# Estimates from a network trained on simulations (not simulated directly)

crystal & space group & system & functional & remark & result \\
\hline
amorphous Sb80Sc20 oxide & - & - & ML-HSE06 hybrid DFT & a learned potential made the glass & predicted gap with tail states 3.67 eV \\
CaO(100) deposited on ScNbO$_{4}$(010) & - & - & ML-r²SCAN+rVV10 with HSE06 band edges & - & valence offset (film less substrate) 1.02 eV \\
Mg$_{0.46}$Si$_{0.39}$Sc$_{0.15}$O$_{0.643}$N$_{0.548}$ glass & - & - & ML-r²SCAN+rVV10 & a learned potential made the glass & formation energy -2.22 eV/atom \\
monolayer GaS on Pb(111) & - & - & ML-r²SCAN+rVV10 with HSE06 band edges & this method failed a lab check & electron barrier 0.45 eV \\
BeTiC & P$\bar{1}$ & - & ML-r2SCAN meta-GGA & - & predicted band gap 0.00 eV \\
Si$_{11}$As$_{18}$Sb$_{20}$Se$_{51}$ glass & - & - & ML-r²SCAN with HSE06's shift & a learned potential made the glass; this method failed a lab check & predicted Tauc gap 1.51 eV \\
Y$_{0.5}$Bi$_{0.5}$Sc$_{0.75}$Lu$_{0.25}$O$_{3}$–K$_{0.5}$Ag$_{0.5}$SbO$_{3}$ heterointerface, strained to PbZr$_{0.25}$Ti$_{0.75}$O$_{3}$ (001) & - & - & an ML model of a dielectric-dependent hybrid+SOC & this method failed a lab check & electron barrier from the first layer into the second -3.45 eV \\
NaSrI$_{3}$ & Cmcm & - & ML-r2SCAN meta-GGA & - & static dielectric constant 8.0 \\
Ge–AlAsP (P content 12.5%) heterointerface, strained to GaAs (001) & - & - & ML-HSE06+SOC & this method failed a lab check & electron barrier from the first layer into the second -0.08 eV \\
Ba$_{2}$TaN$_{3}$ (010) & Cmc2$_{1}$ & from the bulk band edges & ML-HSE06 hybrid DFT & - & ionization energy 2.59 eV \\
Ca2Sn & Pnma & N on Sn's site & ML-HSE06 hybrid DFT & further charges may be stable & transition level above valence band (+1/0) 0.19 eV \\
bilayer RbF(H$_{2}$O)$_{2}$ & - & - & ML-r²SCAN+rVV10 & this method failed a lab check & work of separation 0.551 J/m² \\
La4MgIr & F-43m & - & ML-r2SCAN meta-GGA & - & formation energy -0.41 eV/atom \\
Zr(10$\bar{1}$0)/ScTaO$_{4}$(010) & - & - & ML-r²SCAN+rVV10 & this method failed a lab check & work of separation 2.19 J/m² \\
BiCd$_{2}$VO$_{6}$ & Cmc2$_{1}$ & - & ML-r2SCAN meta-GGA & - & hole mass 3.7 m_e \\
Gd2BiTe2SeBr3 & F-43m & temperature: 300 & ML-r²SCAN+rVV10 & - & mean lattice thermal conductivity with one isotope of each element at 300 K by the Boltzmann equation in r2SCAN 0.73 W/(m K) \\
elemental bismuth-II & - & vanadium dissolved at low concentration & ML-r²SCAN+rVV10 & - & heat of solution from its element 1.26 eV \\
amorphous Sn45Ca34Ge21 oxide & - & - & ML-r²SCAN+rVV10 & a learned potential made the glass & formation energy -2.17 eV/atom \\
Hf$_{2}$Te$_{2}$O$_{7}$F$_{2}$ & P$\bar{1}$ & - & ML-HSE06 hybrid DFT & - & predicted band gap 5.02 eV \\
PKU-5 (Al4B6O15) & - & interstitial O & ML-HSE06 hybrid DFT & further charges may be stable & transition level above valence band (0/-1) 2.58 eV \\
Ga$_{2}$NbW$_{5}$Fe (20$\bar{1}$) & C2/m & - & ML-r2SCAN meta-GGA & - & surface energy 2.61 J/m2 \\
Ag4Zn7Ga & P-3m1 & (20-21) surface & ML-RPBE & - & adsorption energy of S by RPBE -0.73 eV \\
C7H15ClO10Zn & P-1 & - & ML-r²SCAN+rVV10 & - & mean electron effective mass 7.0 m_e \\
Zr$_{2}$GeCl (0001) & R$\bar{3}$m & - & ML-r²SCAN+rVV10 & - & surface energy 0.18 J/m2 \\
Na6ZnTi3Si2O8(PO4)4 & P1 & - & ML-r2SCAN meta-GGA & - & predicted band gap 3.30 eV \\
GdCo$_{2}$Pd$_{2}$B & Cmm2 & - & ML-r2SCAN meta-GGA & - & shear modulus 61 GPa \\
PdAg$_{8}$ & Imm2 & - & ML-r²SCAN, quasi-harmonic to first order & - & mean linear thermal expansion at 300 K by r2SCAN 18.3 10⁻⁶/K \\
YPd$_{2}$Sn$_{2}$C (112) & I4/mmm & - & ML-r2SCAN meta-GGA & - & surface energy 0.74 J/m2 \\
Rb$_{5}$CuP$_{2}$ (11$\bar{2}$0) & R$\bar{3}$m & from the bulk band edges & ML-r2SCAN meta-GGA & - & ionization energy 1.72 eV \\
SrCaZnP$_{2}$ & Cmc2$_{1}$ & $\mathrm{Pm_{Ca}}$, under the most favorable growth conditions for the defect & ML-r²SCAN with HSE06 band edges & further charges may be stable & formation energy with Fermi level in mid gap 0.29 eV \\
film of Nb$_{2}$C(100) on Bi$_{2}$O$_{2}$Se(112), coincidence cell 4 & - & - & ML-r²SCAN+rVV10 with HSE06 band edges & this method failed a lab check & electron barrier -0.53 eV \\
LuV$_{3}$Pt$_{12}$C$_{4}$ (104) & P4mm & - & ML-RPBE & - & adsorption energy of OH by RPBE -0.86 eV \\